Estimated by a model fitted to DFT

Task: estimate the ML-predicted HSE06 hybrid DFT result for the (N$_\text{O}$–Cu$_\text{Hf}$) defect complex in m-hafnium(IV) oxide.
Answer: binding energy E$_{b}$ (> 0 is attractive) for (Cu$_\text{Hf}$–N$_\text{O}$) (q = -3) from Cu$_\text{Hf}$ (q = -2) + N$_\text{O}$ (q = -1) -0.16 eV

Q: What does ML-HSE06 hybrid DFT give for the (Mo$_\text{Al}$–Hf$_\text{Al}$) defect complex in theta-aluminum(III) oxide?
A: The binding energy E$_{b}$ (> 0 is attractive) for neutral pair from neutral constituents is 1 eV.